About these data: all values are estimated by a machine-learned model of the named method and are neither calculated nor measured. Some random noise has been added.

ML-predicted HSE06 puts the cluster binding energy (isolated neutral vacancy and dopants minus the neutral cluster) for a single Be3SnV defect in Si at 5.2 eV.
Question: For a single O interstitial with one Fe atom in an interstitial position as its nearest neighbour in SiGe, ordered as zinc blende (the real alloy is random) (remark: all defects neutral), what is the defect-pair binding energy in ML-predicted HSE06? Answer: 0.4 eV.
Property: association energy (energy released on pairing, with all species neutral); system: Pd at an interstitial site in the first coordination shell of the O_i defect in germanium; ML-predicted HSE06 value: 0.8 eV.
The neutral-pair binding energy that ML-predicted HSE06 assigns to germanium containing Nb occupying one Ge site and one Ru atom in an interstitial position as nearest neighbours is 1.63 eV.
The ML-predicted HSE06 number for the defect binding energy (pair and separate parts all uncharged, positive means bound) of the Be_Si substitutional defect in the first coordination shell of As substituting for Si in SiGe, ordered as zinc blende (the real alloy is random) is 1.9 eV.
The entry for a complex of an empty Si lattice site and the Ta interstitial at nearest-neighbour separation in silicon (remark: all defects neutral) records the ML-predicted HSE06 pair binding energy as 3.0 eV.
The predicted defect-defect binding energy for one vanadium atom in an interstitial position in the first coordination shell of the Sc_i defect in SiGe (F-43m) (remark: all defects neutral), using ML-predicted HSE06, is about 1.5 eV.
Checked the ML-predicted HSE06 defect-pair binding energy for the Pd_Si substitutional defect immediately neighbouring a single Ta atom replacing Si in Si (Fd-3m) (remark: all defects neutral) and got 1.82 eV.
The ML-predicted HSE06 data give the neutral-pair binding energy for one C atom in place of a host Si atom and substitutional Y on the Si site on neighbouring sites in SiGe, ordered as zinc blende (the real alloy is random) as 0.54 eV.
The ML-predicted HSE06 prediction for the capture energy (drop in energy on adding one neutral interstitial to the neutral cluster) of a vacancy with three C on neighbouring lattice sites in Ge after capturing interstitial Cu is 3.7 eV.
